formula	space group	case	theory	remark	result
cubic ZnBe3Se4	P-43m, No. 215	Ga_Zn defect	ML-r2SCAN with HSE06 band edges	further charges may be stable	(0/1-) CTL above the VBM 3.19 eV
orthorhombic Sc4ZnSnO	Cmcm, No. 63	-	ML-DFT-r2SCAN	-	free-carrier plasma frequency 1.27 eV
La2O3-SiO2-HfO2-ZrO2 glass (28.9 mol% SiO2, 19.7 mol% HfO2 and 19.7 mol% ZrO2, balance La2O3)	-	-	ML-r2SCAN with HSE06's shift	a learned potential made the glass; this method failed a lab check	estimated Tauc gap 5.56 eV
(001) monoclinic Ta2CrCoC3 surface	Cm, No. 8	-	ML-DFT-r2SCAN	-	γ_surf 1.90 J m⁻²
Ru(0001) on LaAlO3(11−20) (rhombohedral perovskite structure)	-	-	ML-r2SCAN+rVV10 with HSE06 band edges	-	electron barrier height 1.77 eV
CsCF5	Pnma	-	ML-DFT-r2SCAN	without LO-TO splitting	maximum zone-center phonon frequency (no LO-TO splitting) 1222 cm-1
cubic Ti2FeNi2HPt6	Fm-3m, No. 225	-	ML-DFT-PBEsol	-	resistivity ρ at 300 K 38.5 μΩ cm
amorphous Si0.57Mg0.22Al0.21O1.675	-	-	an ML model of a learned potential	-	mass density (ρ) 2.46 g/cm³
orthorhombic Ca2Ta2O7	Immm, No. 71	-	ML-r2SCAN+rVV10	-	ΔHf -3.37 eV atom⁻¹
triclinic Sc(BH4)3	P-1, No. 2	-	ML-DFT-r2SCAN	-	CBM effective mass 2.44 mₑ
monoclinic BiRh2Se2	P2_1/m, No. 11	-	ML-r2SCAN+rVV10	-	rigidity modulus 40.2 GPa
tetragonal CrVO2ClF	I4/m, No. 87	at 300 K	ML-r2SCAN+U	-	κ_lat without phonon-isotope scattering 10.6 W/m·K